Learned estimates of DFT results for known or invented materials

formula, symmetry, case, theory, remark, result
Sc4AuSe2O, P2/m, -, ML-DFT (r2SCAN), -, Im ε_inter at ħω = 1.25 eV 16.4
CaSc3N4, I4/mmm, -, ML-DFT (r2SCAN), -, 400–700 nm absorption cross section per volume of a sphere in water in the small-particle limit 10.2 μm²/μm³
Fe(TeS3)F, P21/c, -, ML-r²SCAN+U, -, Poisson's ratio 0.236
Li4CrO5(110) surface, C2/c, from the bulk band edges, ML-DFT (r2SCAN), -, E_vac − E_CBM 4.62 eV
Cr2SiN, P63/mmc, -, ML-DFT (PBEsol), -, saturation magnetization 0.012 T
SrGa2, P4/nmm, -, ML-DFT (r2SCAN), -, electronic density of states at the Fermi level N(EF) 0.212 per eV per atom
film of Pt3Sn(111) on HfC(001), -, -, ML-r²SCAN+rVV10, this method failed a lab check, equilibrium contact angle 58 degrees
Rb2AuH3, C2/c, -, ML-hybrid DFT (HSE06), -, estimated band gap including spin-orbit coupling 2.07 eV
Y3Cu6Sc5, Immm, -, ML-DFT (r2SCAN), -, unscreened Drude ħω_p 2.75 eV
TeS, P212121, -, ML-r²SCAN+rVV10, -, Poisson's ratio 0.288
IrPd4In5, P4/mmm, -, ML-DFT (r2SCAN), -, total solar absorptance of an opaque surface 34.5 %
Ba4CaTi5O15, P4/mmm, -, ML-DFT (r2SCAN), -, C13 108 GPa
Ba5GeSb2, Pnma, -, ML-r²SCAN+rVV10 shifted to the HSE06 gap, -, estimated absorption threshold measured from the band-gap energy 0.091 eV
La2ZnAg2, C2/m, -, ML-DFT (r2SCAN), -, 700–1350 nm absorption cross section per volume of a sphere in water in the small-particle limit 4.70 μm²/μm³
Sc8NSe3As3, Amm2, -, ML-DFT (r2SCAN), -, Im ε_inter at ħω = 3 eV 8.1
SrMg2N2, I4/mcm, Li_Mg center, "ML-r²SCAN, against HSE06's band edges", -, "min(ET − EV, EC − ET) for the deepest defect level 0.70 eV"